{"formula": "AgCdGaF₆ (silver cadmium gallium fluoride)", "sg": "P3̄1c", "xc": "ML-r²SCAN", "electron effective mass [m_0]": 0.48}
{"formula": "Cu3Fe2", "sg": "P63/mmc", "xc": "ML-r²SCAN", "predicted VBM–CBM gap [eV]": 0.00}
{"formula": "intermetallic Ta₂Hf₁₁", "sg": "R3̄m", "xc": "ML-r²SCAN", "formation enthalpy [eV per atom]": 0.10}
{"formula": "BaCaTi₂N₄ (barium calcium titanium nitride)", "sg": "Pmm2", "case": "300 K", "xc": "ML-r²SCAN", "isotopically pure κph [W/m·K]": 6.6}
{"formula": "non-crystalline Si₄₆Se₃₆Ge₁₈", "xc": "ML-r²SCAN", "remark": "a learned potential made the glass", "static dielectric constant ε0": 12.0}
{"formula": "V₄SnC₂Se", "sg": "P6̄m2", "xc": "ML-r²SCAN", "shear modulus G [GPa]": 88}
{"formula": "interface of AgNbO₃ with LaGa₀.₅Sc₀.₅O₃, coherently strained to (001)-oriented LSAT", "xc": "an ML model of a dielectric-dependent hybrid + spin-orbit coupling", "remark": "this method failed a lab check", "band offset CBM(LaGa₀.₅Sc₀.₅O₃) − CBM(AgNbO₃) [eV]": 3.55}
{"formula": "Ba₅Sb₃F", "sg": "I4/mcm", "case": "V_Ba migration, ion charge: 2, path: the easiest", "xc": "ML-HSE06 on a learned potential's paths", "migration barrier [eV]": 0.68}
{"formula": "cubic BaSnO₃(110) with a tetragonal MoO₂(001) overlayer, lattice match 2", "xc": "ML-r2SCAN+rVV10 with HSE06 band edges", "remark": "this method failed a lab check", "φBn [eV]": -0.43}
{"formula": "orthorhombic cobalt monophosphide (2 0 1) surface", "xc": "ML-r²SCAN", "work function Φ [eV]": 5.17}
{"formula": "CaTi₁₁Mn₂O₂₄ (calcium titanium manganese oxide)", "sg": "P1", "xc": "ML-r2SCAN+U", "remark": "without LO-TO splitting", "highest Γ-point phonon frequency [1/cm]": 769}
{"formula": "Ag₂SiSe₂S", "sg": "Cmc2₁", "case": "nitrogen dopant on a selenium site", "xc": "ML-HSE06", "remark": "further charges may be stable", "trap level Et − Ev (1-/0) [eV]": 0.25}